These calculated values have been blurred a little, so none is exact

Q: What does approximate DFT-HSE06 give for a P–P defect pair (P_Si–P_Si) in low quartz (SiO2) (remark: the host may rearrange around P_Si–P_Si(0); the host may rearrange around P_Si–P_Si(-2))?
A: The (0/2−) level relative to the valence band maximum is 7.03 eV.

Q: What does approximate DFT-HSE06 give for a N–S defect pair (N_O–S_O) in monoclinic HfO2 (remark: N_O–S_O(+7) has rearranged away from the named sites; N_O–S_O(+7) may not be converged; N_O–S_O(+5) may not be converged; a level of N_O–S_O may be missing)?
A: The (7+/5+) level relative to the valence band maximum is 1.27 eV.

Task: estimate the approximate DFT-HSE06 result for a F–vacancy defect pair (F_C–V_C) in 4H-SiC.
Answer: (0/−) level relative to the valence band maximum 1.78 eV

Q: What does approximate DFT-HSE06 give for a H–H defect pair (H_i–H_i) in monoclinic ZrO2 (P21/c)?
A: The (2+/0) level relative to the valence band maximum is 2.75 eV.

Task: estimate the approximate DFT-HSE06 result for Ca on Ga's site next to a vacancy of N in wurtzite GaN (P63mc).
Answer: (+/0) level relative to the valence band maximum 0.79 eV

Q: What does approximate DFT-HSE06 give for a Ca–vacancy defect pair (Ca_Al–V_Al) in α-Al2O3 (remark: Ca_Al–v_Al(-1) can rearrange into a lower defect; Ca_Al–v_Al can rearrange into a lower defect)?
A: The (−/2−) level relative to the valence band maximum is 1.62 eV.